| crystal | symmetry | theory | predicted band gap [eV] |
|---|---|---|---|
| Ba8La4TaNb3O24 | Cmc21 | ML-hybrid DFT (HSE06) | 4.46 |
| Sr4BiAsAu2 | P2/m | ML-hybrid DFT (HSE06) | 0.63 |
| PtPb6Mo11O48 | Cm | ML-hybrid DFT (HSE06) | 1.98 |
| Sr₈RhZr₇O₂₄ | P-1 | ML-hybrid DFT (HSE06) | 1.83 |
| Sr₄HfSn₇Ir₇W | I4/mmm | ML-hybrid DFT (HSE06) | 0.00 |
| Sr3As8Te3 | P21/m | ML-hybrid DFT (HSE06) | 0.86 |
| Na₆MgSn₂ | C2/m | ML-hybrid DFT (HSE06) | 0.04 |
| V₃BSb₃TePSe₁₅ | P-1 | ML-hybrid DFT (HSE06) | 1.39 |